Estimated by a model fitted to DFT

Within surrogate HSE06, the Br_O-F_O complex in HfZrO4 (space group Pc) (an ordered alloy) is found to have a binding energy (positive if they attract) (between neutral defects) of 0.78 eV.
A complex of substitutional carbon on the nitrogen sublattice and interstitial oxygen in wurtzite GaN (space group P63mc) was studied in ML-predicted HSE06, where its binding energy (positive if they attract) (C_N(+3) + O_i(+1) + h⁺ → C_N–O_i(+5)) equals 2.79 eV.
The first-neighbour pair formed by one Lu atom in place of a host Hf atom and the K-on-Hf substitution in polar orthorhombic HfO2 was studied in ML-estimated HSE06, where its binding energy evaluated at mid-gap equals -0.4 eV.
Gallium in place of one silicon atom next to an iron interstitial in 4H-SiC was studied in ML-HSE06, where its neutral binding energy equals 2.63 eV.
A nearest-neighbor pair of a F interstitial and Ca replacing an Al atom in alpha-Al2O3 was studied in surrogate HSE06, where its binding energy (Fermi level at the conduction band's bottom) equals 0.23 eV.
Li on Zr's site next to P on Zr's site in monoclinic ZrO2 (space group P21/c) was studied in surrogate HSE06, where its binding energy of the +2 complex equals 0.86 eV.
Mg on Ge's site next to Se on O's site in quartz-type GeO2 was studied in estimated HSE06, where its binding energy (Fermi level at the host's own trapped hole's level) equals 4 eV.
Within estimated HSE06, C on Al's site next to Ge on Al's site in w-AlN is found to have a binding energy (positive if they attract) (C_Al(0) + Ge_Al(+1) → C_Al–Ge_Al(+1)) of 0.48 eV.
Within surrogate HSE06, the Ti-on-Zn substitution with Mg occupying one Zn site as its nearest neighbour in wurtzite ZnO is found to have a binding energy for all-neutral constituents of -0.01 eV.
Within ML-estimated HSE06, interstitial Li next to interstitial Na in Si-I is found to have a binding energy with the Fermi level at mid-gap of -0.33 eV.
Within ML-predicted HSE06, a Ge atom occupying a Si site next to substitutional N on the O sublattice in Si2N2O (space group Cmc21) is found to have a binding energy (positive if they attract) (Ge_Si(0) + N_O(0) → Ge_Si–N_O(0)) of 0.21 eV.
Mo substituting for Ga paired with interstitial Li in β-Ga2O3 (space group C2/m) was studied in estimated HSE06, where its binding energy when E_F lies at the conduction band's bottom equals 0.08 eV.
Within surrogate HSE06, the Ga_As-Li_Ga complex in zinc-blende GaAs is found to have a binding energy (positive if they attract) (between neutral defects) of 1.54 eV.
Within ML-HSE06, Ga on Cd's site next to N on Te's site in zinc-blende CdTe is found to have a complex binding energy for total charge 0 of 0.36 eV.
The F_i-N_i pair in bixbyite In2O3 was studied in ML-HSE06, where its binding energy when E_F lies at the conduction band's bottom equals 0.04 eV.
Within ML-estimated HSE06, interstitial Mo beside a Re atom occupying a Mo site in 2H-MoS2 (space group P63/mmc) is found to have a binding energy when E_F lies at mid-gap of 0.36 eV.